Rough figures, taken from calculations and perturbed at random.

With the approximate hybrid DFT (HSE06) functional, the 3D migration energy barrier Em for diffusion of interstitial Zr in zinc-blende GaAs (singly positive, unpaired electrons: 3) (remark: If the spin changes on the way, to 1 unpaired electrons, the barrier in r2SCAN could be as low as 1.26 eV) works out to 1.96 eV.
For reference, the approximate hybrid DFT (HSE06) 3D migration energy barrier Em for migration of the In_B–V_B pair in zinc-blende BN (triply negative) is about 3.96 eV.
If approximate hybrid DFT (HSE06) is used for Fe migration by the interstitial mechanism in HfSiO4 (I41/amd, zircon-type, charge +3, unpaired electrons: 5), the resulting barrier to migration in the [0 0 1] direction is about 0.8 eV.
The table lists the approximate hybrid DFT (HSE06) 3D migration energy barrier Em for diffusion of interstitial La in zinc-blende GaSb (triply positive) as 1.56 eV.
For the 3D migration energy barrier Em for diffusion of interstitial K in zinc-blende GaAs (singly positive), the approximate DFT (r2SCAN) value is about 1.35 eV.
For diffusion of interstitial Sn in monoclinic HfO2 (net charge +4), the approximate DFT (r2SCAN) migration barrier in the (-1 0 2) plane is 2.19 eV.
If approximate DFT (r2SCAN) is used for Cr migration by the interstitial mechanism in Si (Fd-3m, diamond-cubic, charge +1, unpaired electrons: 5), the resulting 3D migration energy barrier Em is 0.49 eV.
For vacancy-mediated vanadium diffusion on the Ir sublattice in fcc Ir, the approximate DFT (r2SCAN) 3D migration energy barrier Em is about 2.2 eV.
The 3D migration energy barrier Em obtained with approximate hybrid DFT (HSE06) for diffusion of interstitial Ni in zinc-blende GaSb (net charge 0) is about 0.31 eV.
At the approximate DFT (r2SCAN) level, the 3D migration energy barrier Em for diffusion of interstitial Pt in bixbyite In2O3 (doubly positive) (remark: r2SCAN's barrier changed by +0.32 eV from the smaller supercell to the larger, so it may not be converged in the cell's size) is 1.44 eV.
Approximate DFT (r2SCAN) puts the 3D migration energy barrier Em for diffusion of interstitial Ar in zinc-blende BN (net charge 0) at 1.31 eV.
Within the approximate DFT (r2SCAN) approximation, the barrier to migration in the [1 0 1] direction for diffusion of interstitial W in monoclinic ZrO2 (doubly positive) takes the value about 3.1 eV.
Our approximate hybrid DFT (HSE06) estimate of the barrier to migration in the [1 2 -1] direction for diffusion of interstitial Ni in rhombohedral LaAlO3 (doubly positive) (remark: At the highest saddle the closed shell isn't the lowest electronic state; If the spin changes on the way, to 2 unpaired electrons, the barrier in r2SCAN could be as low as 2.36 eV; If the spin changes on the way, to 2 unpaired electrons, the barrier in HSE06 could be as low as 2.08 eV) is about 2.98 eV.
